Estimates for ideal, clean interfaces

half-Heusler TaRuSb (110) covered by cubic tantalum carbide (100) by estimated r2SCAN+rVV10 (remark: this method failed a lab check: work of separation) -> separation work 2.2 J/m²
R-3m KErS2(10-14) on I-42d CdSnP2(110) by estimated r2SCAN+rVV10 -> separation work 0.6 J/m²
cubic sodium selenide (110) covered by hexagonal Hf5Si3 (10-10) by estimated r2SCAN+rVV10 (remark: this method failed a lab check: work of separation) -> separation work 1.3 J/m²
hexagonal Hf5Ge3 (10-11) covered by cubic Pd3Sn (110) by estimated r2SCAN+rVV10 -> separation work 4 J/m²
lanthanum indate (010)–gallium (010) interface by estimated r2SCAN+rVV10 (remark: this method failed a lab check: a work of adhesion's change between two substrates) -> ideal work of separation (W_sep) 2.5 J/m²
cubic silicon (100) covered by cubic Ir3Ge7 (100) by estimated r2SCAN+rVV10 (remark: this method failed a lab check: work of separation) -> separation work 2.5 J/m²
Pm-3m AuZn(110) on P-62m CaP(10-10) by estimated r2SCAN+rVV10 (remark: this method failed a lab check: work of separation) -> separation work 1.8 J/m²
tin dioxide (100)–aluminum (001) interface by estimated r2SCAN+rVV10 (remark: this method failed a lab check: a work of adhesion's change between two substrates) -> ideal work of separation (W_sep) 2.7 J/m²
hexagonal AuSn (10-11) covered by tetragonal pentavanadium trisilicide (100) by estimated r2SCAN+rVV10 -> separation work 3.2 J/m²
hexagonal magnesium (0001) covered by orthorhombic Hf3AlN (001) by estimated r2SCAN+rVV10 -> separation work 2.3 J/m²
tetragonal lanthanum copper oxysulfide (001) covered by cubic lithium chloride (100) by estimated r2SCAN+rVV10 -> separation work 0.5 J/m²
R-3 MgTiO3(01-12) on Pnma NaMgF3(010) by estimated r2SCAN+rVV10 -> separation work 1.6 J/m²
cubic lanthanum monosulfide (100) covered by monoclinic Co2Al9 (001) by estimated r2SCAN+rVV10 -> separation work 1.6 J/m²
trigonal zirconium ditelluride (0001) covered by cubic Ni3Ge (110) by estimated r2SCAN+rVV10 -> separation work 1.8 J/m²
tetragonal Sr4As2O (001) covered by hexagonal LaZn5 (11-21) by estimated r2SCAN+rVV10 (remark: this method failed a lab check: work of separation) -> separation work 1.4 J/m²
Be(0001) on NaF(110) (rock salt structure) by estimated r2SCAN+rVV10 (remark: this method failed a lab check: a work of adhesion's change between two substrates) -> ideal work of separation (W_sep) 0.5 J/m²